Estimates for ideal, clean interfaces

1. BiOF (001)/LiC (011) junction: surrogate r2SCAN+rVV10 work of separation 0.6 J/m²
2. Pt2Te3 (0001)/CaO (100) junction: surrogate r2SCAN+rVV10 (remark: this method failed a lab check: work of separation) work of separation 0.4 J/m²
3. Y2BiO2 (101)/Nb3Te (100) junction: surrogate r2SCAN+rVV10 work of separation 2 J/m²
4. YNi2 (110)/TmTl (110) junction: surrogate r2SCAN+rVV10 work of separation 2.9 J/m²
5. Co2AlSi2 (11-20)/TaNi2 (001) junction: surrogate r2SCAN+rVV10 work of separation 4 J/m²
6. Fm-3m Th(100) on F-43m ZnS(100): surrogate r2SCAN+rVV10 (remark: this method failed a lab check: work of separation) work of separation 2.4 J/m²
7. Pt3Sn (111) in contact with Ca-terminated CaTiO3 (010): surrogate r2SCAN+rVV10 (remark: this method failed a lab check: a work of adhesion's change between two substrates) work of separation 1 J/m²
8. Rh (001) in contact with Y2Si2O7 (110): surrogate r2SCAN+rVV10 (remark: this method failed a lab check: a work of adhesion's change between two substrates) work of separation 1.3 J/m²
9. Ni3N (0001)/YbHg (111) junction: surrogate r2SCAN+rVV10 work of separation 2.9 J/m²
10. Fm-3m SrF2(111) on I4/mmm Ba2ZnN2(101): surrogate r2SCAN+rVV10 work of separation 0.3 J/m²
11. ZrSiS (001)/CuAl2 (110) junction: surrogate r2SCAN+rVV10 work of separation 0.7 J/m²
12. Pnma NiSi(001) on P6/mmm YCu5(10-10): surrogate r2SCAN+rVV10 work of separation 3.5 J/m²
13. C2/m TiO(20-1) on Fm-3m CaS(100): surrogate r2SCAN+rVV10 (remark: this method failed a lab check: work of separation) work of separation 0.7 J/m²
14. TaTe4 (110)/PbTi3O7 (100) junction: surrogate r2SCAN+rVV10 (remark: this method failed a lab check: work of separation) work of separation 0.3 J/m²
15. Pm-3m NbRh3(100) on I4/mcm Zr2Ni(101): surrogate r2SCAN+rVV10 work of separation 4.8 J/m²
16. Ac (110)/monoclinic MoO2 (010) junction: surrogate r2SCAN+rVV10 work of separation 2.4 J/m²
17. P-6m2 MoC(10-10) on Fm-3m TaC(100): surrogate r2SCAN+rVV10 work of separation 2.9 J/m²
18. NiSi2 (110)/hexagonal Co (0001) junction: surrogate r2SCAN+rVV10 work of separation 3.8 J/m²
19. Ag3PSe4 (010)/Si (111) junction: surrogate r2SCAN+rVV10 work of separation 1.7 J/m²
20. LaCuOS (001)/ilmenite-type CaSnO3 (0001) junction: surrogate r2SCAN+rVV10 work of separation 1.1 J/m²
21. NbTe2 (20-1)/TaSb2 (10-1) junction: surrogate r2SCAN+rVV10 work of separation 0.5 J/m²
22. Al (111) in contact with YVO4 (110): surrogate r2SCAN+rVV10 (remark: this method failed a lab check: a work of adhesion's change between two substrates) work of separation 0.8 J/m²
23. P41212 Ti5Si4(001) on Fm-3m PbTe(110): surrogate r2SCAN+rVV10 (remark: this method failed a lab check: work of separation) work of separation 1.6 J/m²
24. Al (111)/Fe (110) junction: surrogate r2SCAN+rVV10 work of separation 3.8 J/m²